Surrogate-model predictions

Calculations on the first-neighbour pair formed by Sc on the Ga sublattice and substitutional K on the Ga site in wurtzite GaN (P63mc) with estimated HSE06 (remark: shallow levels aren't counted) yield a location of ε(+1/0) above the valence band edge of 0.35 eV.
With estimated HSE06, we obtain for a defect pair of a substitutional In impurity at the Si site and a substitutional vanadium impurity at the C site in 4H-silicon carbide a binding energy (positive if they attract) (In_Si(-1) + vanadium_C(+1) → In_Si–vanadium_C(0)) of 0.96 eV.